Estimates for ideal, clean interfaces

ML-r2SCAN+rVV10 gives Pm$\bar{3}$m lanthanum tristannide (100) deposited on P6$_{3}$mc zinc oxide (10$\bar{1}$0) (remark: this method failed a lab check: work of separation) an interfacial work of separation of 1.6 J/m². ML-r2SCAN+rVV10 gives P4/nmm TaMoN(001) deposited on P$\bar{1}$ calcium pyrovanadate (100) (remark: this method failed a lab check: work of separation) an interfacial work of separation of 2.1 J/m². ML-r2SCAN+rVV10 predicts that cadmium(0001)/lithium fluoride (110) (remark: this method failed a lab check: a work of adhesion's change between two substrates) has an interfacial work of separation of 0.4 J/m². ML-r2SCAN+rVV10 predicts that P4/mmm TaRu(101) deposited on P4/nmm lanthanum oxychloride (001) (remark: this method failed a lab check: work of separation) has an interfacial work of separation of 0.6 J/m². ML-r2SCAN+rVV10 gives F$\bar{4}$3m silver iodide (110) deposited on Pnma La$_{2}$TiO$_{5}$(100) an interfacial work of separation of 0.6 J/m². ML-r2SCAN+rVV10 gives P6$_{3}$/mmc lithium niobite (0001) deposited on I$\bar{4}$2d copper gallium sulfide (101) an interfacial work of separation of 0.7 J/m². ML-r2SCAN+rVV10 predicts that I4/mcm copper dialuminide (110) deposited on Cmc2$_{1}$ Mg$_{2}$PN$_{3}$(100) (remark: this method failed a lab check: work of separation) has an interfacial work of separation of 1.7 J/m². ML-r2SCAN+rVV10 gives P4/mbm Ta$_{3}$B$_{2}$(110) deposited on I$\bar{4}$2d silica(101) (remark: this method failed a lab check: work of separation) an interfacial work of separation of 2.9 J/m². ML-r2SCAN+rVV10 gives Pm$\bar{3}$m TiRe(110) deposited on Fm$\bar{3}$m magnesium selenide (100) (remark: this method failed a lab check: work of separation) an interfacial work of separation of 1.8 J/m². ML-r2SCAN+rVV10 predicts that Pbcn divanadium carbide (110) deposited on Fm$\bar{3}$m neodymium monoselenide (100) has an interfacial work of separation of 2.5 J/m². ML-r2SCAN+rVV10 predicts that Rh(001) on LiYF4(101) (scheelite structure) (remark: this method failed a lab check: a work of adhesion's change between two substrates) has an interfacial work of separation of 0.6 J/m². ML-r2SCAN+rVV10 gives Pm$\bar{3}$m Ti$_{3}$AlC(100) deposited on Fm$\bar{3}$m lanthanum bismuthide (100) an interfacial work of separation of 1.5 J/m². ML-r2SCAN+rVV10 gives Im-3m W(110) on Pm-3m LuPd(100) an interfacial work of separation of 3.7 J/m². ML-r2SCAN+rVV10 predicts that tantalum(110)/Ti-terminated lead titanate (100) (remark: this method failed a lab check: a work of adhesion's change between two substrates) has an interfacial work of separation of 2.7 J/m². ML-r2SCAN+rVV10 gives lithium(110)/barium oxide (110) (remark: this method failed a lab check: a work of adhesion's change between two substrates) an interfacial work of separation of 1.2 J/m². ML-r2SCAN+rVV10 predicts that P63/mmc GaSe(0001) on P3121 AlAsO4(0001) has an interfacial work of separation of 0.3 J/m². ML-r2SCAN+rVV10 gives Fd-3m C(100) on R-3m CdCl2(0001) an interfacial work of separation of 0.7 J/m². ML-r2SCAN+rVV10 predicts that Fm$\bar{3}$m strontium sulfide (100) deposited on Fd$\bar{3}$m carbon(111) has an interfacial work of separation of 1.1 J/m². ML-r2SCAN+rVV10 predicts that Pm$\bar{3}$m LuMg(111) deposited on F$\bar{4}$3m indium antimonide (110) (remark: this method failed a lab check: work of separation) has an interfacial work of separation of 2.3 J/m². ML-r2SCAN+rVV10 predicts that Pm-3m YbIn(111) on Pm-3m YAg(110) has an interfacial work of separation of 2.1 J/m². ML-r2SCAN+rVV10 gives Pm$\bar{3}$m ZrRu(100) deposited on P4/mbm Nb$_{3}$B$_{2}$(100) an interfacial work of separation of 6 J/m². ML-r2SCAN+rVV10 gives Fd$\bar{3}$m YRh$_{2}$(100) deposited on Cmcm zirconium monosilicide (010) an interfacial work of separation of 3.9 J/m². ML-r2SCAN+rVV10 gives Pm$\bar{3}$m LaPb$_{3}$(111) deposited on Fm$\bar{3}$m palladium(111) an interfacial work of separation of 3 J/m². ML-r2SCAN+rVV10 gives R-3m LiRhO2(10-14) on Cmcm Sr3Sn2O7(100) an interfacial work of separation of 1 J/m². ML-r2SCAN+rVV10 gives Pm$\bar{3}$m Pd$_{3}$Sn(110) deposited on Pa$\bar{3}$ copper disulfide (100) an interfacial work of separation of 1.7 J/m². ML-r2SCAN+rVV10 gives Cmcm NbB(001) on I4/mmm Nd2O2Te(103) (remark: this method failed a lab check: work of separation) an interfacial work of separation of 1.6 J/m². ML-r2SCAN+rVV10 predicts that P6$_{3}$/mmc gallium(II) sulfide (0001) deposited on Cmce potassium peroxide (111) has an interfacial work of separation of 0.3 J/m². ML-r2SCAN+rVV10 gives P-43m Cu3TaTe4(110) on F-43m GaAs(110) an interfacial work of separation of 0.7 J/m². ML-r2SCAN+rVV10 gives I4/mcm dihafnium silicide (001) deposited on I4$_{1}$/amd molybdenum monoboride (001) an interfacial work of separation of 4.6 J/m². ML-r2SCAN+rVV10 gives Fd$\bar{3}$m dititanium carbide (100) deposited on Pnnm tetraindium tritelluride (010) (remark: this method failed a lab check: work of separation) an interfacial work of separation of 1.4 J/m². ML-r2SCAN+rVV10 predicts that Fm$\bar{3}$m copper(110) deposited on P$\bar{3}$m1 lanthanum oxide (0001) (remark: this method failed a lab check: work of separation) has an interfacial work of separation of 1.3 J/m². ML-r2SCAN+rVV10 predicts that P6/mmm magnesium diboride (0001) deposited on P2$_{1}$/m molybdenum ditelluride (001) has an interfacial work of separation of 0.8 J/m².